* CuPd(110)/CdF2(110) interface: ML-r²SCAN+rVV10 with HSE06 band edges n-SBH 1.09 eV
* W(110)/CaSnO3(001) interface: ML-r²SCAN+rVV10 with HSE06 band edges n-SBH 0.24 eV
* CuZn(110)/KMgF3(110) interface: ML-r²SCAN+rVV10 with HSE06 band edges n-SBH 3.46 eV
* Os(0001)/YAlO3(100) interface: ML-r²SCAN+rVV10 with HSE06 band edges n-SBH 3.53 eV